Estimates, from a fitted model

"GaNa3O3","ML-estimated thermal conductivity λ","4.61 W/(m K)"